{"compound": "AlP0.875Sb0.125/In0.1875Ga0.8125As0.625Sb0.375, pseudomorphic on GaP(001)", "method": "ML-HSE06 + SOC", "remark": "this method failed a lab check", "valence band lineup (AlP0.875Sb0.125 measured from In0.1875Ga0.8125As0.625Sb0.375) [eV]": -1.33}
{"compound": "AlSb/In0.5625Ga0.4375As0.625Sb0.375 on GaSb(001)", "method": "ML-HSE06 + SOC", "remark": "this method failed a lab check", "valence band lineup (AlSb measured from In0.5625Ga0.4375As0.625Sb0.375) [eV]": -0.14}
{"compound": "In0.3125Ga0.6875As/In0.0625Ga0.9375As, pseudomorphic on Al0.5625Ga0.4375As(001)", "method": "ML-HSE06 + SOC", "remark": "this method failed a lab check", "valence band lineup (In0.3125Ga0.6875As measured from In0.0625Ga0.9375As) [eV]": 0.11}
{"compound": "In0.75Ga0.25P/In0.375Al0.625P on GaAs(001)", "method": "ML-HSE06 + SOC", "remark": "this method failed a lab check", "valence band lineup (In0.75Ga0.25P measured from In0.375Al0.625P) [eV]": 0.40}
{"compound": "In0.375Ga0.625As/In0.9375Al0.0625P on InP(001)", "method": "ML-HSE06 + SOC", "remark": "this method failed a lab check", "valence band lineup (In0.375Ga0.625As measured from In0.9375Al0.0625P) [eV]": 0.50}
{"compound": "In0.625Ga0.375P0.625Sb0.375/Cd0.8125Mg0.1875S0.875Te0.125, pseudomorphic on InP(110)", "method": "ML-HSE06 + SOC", "remark": "this method failed a lab check", "valence band lineup (In0.625Ga0.375P0.625Sb0.375 measured from Cd0.8125Mg0.1875S0.875Te0.125) [eV]": 1.34}
{"compound": "In0.25Ga0.75As0.125Sb0.875/In0.125Ga0.875Sb, pseudomorphic on InAs(110)", "method": "ML-HSE06 + SOC", "remark": "this method failed a lab check", "valence band lineup (In0.25Ga0.75As0.125Sb0.875 measured from In0.125Ga0.875Sb) [eV]": -0.06}
{"compound": "In0.1875Al0.625Ga0.1875As/GaAs0.3125Sb0.6875, pseudomorphic on In0.875Al0.125As(001)", "method": "ML-HSE06 + SOC", "remark": "this method failed a lab check", "valence band lineup (In0.1875Al0.625Ga0.1875As measured from GaAs0.3125Sb0.6875) [eV]": -0.62}
{"compound": "AlAs0.1875Sb0.8125/Al0.625Ga0.375As0.25Sb0.75, pseudomorphic on GaSb(110)", "method": "ML-HSE06 + SOC", "remark": "this method failed a lab check", "valence band lineup (AlAs0.1875Sb0.8125 measured from Al0.625Ga0.375As0.25Sb0.75) [eV]": -0.18}
{"compound": "InAs/In0.3125Ga0.6875As on InAs0.4375P0.5625(001)", "method": "ML-HSE06 + SOC", "remark": "this method failed a lab check", "valence band lineup (InAs measured from In0.3125Ga0.6875As) [eV]": -0.07}
{"compound": "In0.375Ga0.625Sb/InAs, pseudomorphic on ZnSe(001)", "method": "ML-HSE06 + SOC", "remark": "this method failed a lab check", "valence band lineup (In0.375Ga0.625Sb measured from InAs) [eV]": 0.93}
{"compound": "GaAs0.5625Sb0.4375/In0.125Al0.0625Ga0.8125As0.6875Sb0.3125, pseudomorphic on InP(001)", "method": "ML-HSE06 + SOC", "remark": "this method failed a lab check", "valence band lineup (GaAs0.5625Sb0.4375 measured from In0.125Al0.0625Ga0.8125As0.6875Sb0.3125) [eV]": 0.08}
{"compound": "In0.1875Al0.8125P/GaAs0.125P0.875, pseudomorphic on GaAs(001)", "method": "ML-HSE06 + SOC", "remark": "this method failed a lab check", "valence band lineup (In0.1875Al0.8125P measured from GaAs0.125P0.875) [eV]": -0.60}
{"compound": "In0.0625Ga0.9375As/Al0.25Ga0.75As0.1875P0.8125, pseudomorphic on AlAs0.9375P0.0625(001)", "method": "ML-HSE06 + SOC", "remark": "this method failed a lab check", "valence band lineup (In0.0625Ga0.9375As measured from Al0.25Ga0.75As0.1875P0.8125) [eV]": 0.40}
{"compound": "Hg0.125Zn0.875Se/Al0.6875Ga0.3125As0.625P0.375, pseudomorphic on Ge(110)", "method": "ML-HSE06 + SOC", "remark": "this method failed a lab check", "valence band lineup (Hg0.125Zn0.875Se measured from Al0.6875Ga0.3125As0.625P0.375) [eV]": -0.31}
{"compound": "In0.3125Al0.6875As0.6875Sb0.3125/Al0.9375Ga0.0625As0.1875Sb0.8125, pseudomorphic on InAs(001)", "method": "ML-HSE06 + SOC", "remark": "this method failed a lab check", "valence band lineup (In0.3125Al0.6875As0.6875Sb0.3125 measured from Al0.9375Ga0.0625As0.1875Sb0.8125) [eV]": -0.08}